Estimated by a model fitted to DFT

- Fd-3m YRh2(111) on Cmcm NbB(111): estimated r2SCAN+rVV10 work per unit area to separate the interface into two free surfaces 3.74 J/m^2
- SnSe2 (0001) on top of Ag2GeS3 (010): estimated r2SCAN+rVV10 work per unit area to separate the interface into two free surfaces 0.31 J/m^2
- Pnma PtSi(100) on P6/mmm La10Si8O3(10-10): estimated r2SCAN+rVV10 work per unit area to separate the interface into two free surfaces 2.62 J/m^2
- Pnma ScAlO3(110) on P63/mmc BN(0001): estimated r2SCAN+rVV10 work per unit area to separate the interface into two free surfaces 0.42 J/m^2